Estimates, from a fitted model

# ML-estimated fundamental gap [eV]; ML-estimated characteristic Debye temperature [K]; ML-estimated atomic volume [Å³]; ML-estimated dielectric constant
Y<sub>3</sub>SbO<sub>7</sub> = 4.85 530 13.1 19.7
AgTiSeF = 0.94 230 16.3 22.6
EuMgSiS<sub>4</sub> = 2.65 300 23 9.3
KZn4In5Ge2S16 = 2.98 250 24 9.5
Hg<sub>3</sub>Tl<sub>2</sub>Se<sub>3.92</sub>S<sub>0.08</sub> = 1.56 110 27 29.0
AlKSn (No. 186) = 0.51 250 31 15.4
Tl2AlInS4 = 2.50 180 25 27.3
Ga<sub>3</sub>GeAg<sub>3</sub>Se<sub>8</sub> = 1.87 200 24 10.4
Na1.97K0.03Te = 2.37 210 32 7.6
K<sub>4</sub>SnSe<sub>4</sub> = 2.27 160 34 7.4
Na<sub>0.96</sub>Rh<sub>0.77</sub>Ti<sub>1.23</sub>O<sub>4</sub> = 1.85 520 10.9 21.5
InCuSe0.59S1.41 = 1.32 250 22 11.5
Cu<sub>1.4</sub>Zn<sub>1.6</sub>InS<sub>4</sub> = 2.02 300 20 9.8
Ba<sub>2</sub>InPO<sub>6</sub> (No. 225) = 3.91 480 13.0 17.0
Ba<sub>6</sub>TiV<sub>5</sub>H<sub>4</sub>O<sub>14</sub> = 1.48 380 13.1 14.1
CsAl<sub>0.4</sub>In<sub>0.6</sub>Se<sub>2</sub> (No. 15) = 2.79 130 35 8.0
Zn2TeWO7 = 4.13 290 13.9 11.5
NiC<sub>2</sub>N<sub>1.6</sub>O<sub>0.4</sub> = 2.41 290 15.4 4.62
Hf<sub>0.47</sub>Zr<sub>0.53</sub>Se<sub>2</sub> = 1.05 200 25 38.6
LuH<sub>2</sub>BrO<sub>5</sub> = 4.84 300 12.1 8.3
Rb2MoSeS6 = 1.90 180 27 8.3
Ga<sub>2</sub>Sn<sub>0.9</sub>Fe<sub>0.1</sub>GeS<sub>6</sub> = 2.09 240 24 12.2
CoLi<sub>2</sub>O<sub>8</sub>Si<sub>3</sub> = 4.40 590 11.1 6.3
AlTlCl<sub>4</sub> = 5.43 140 30 8.0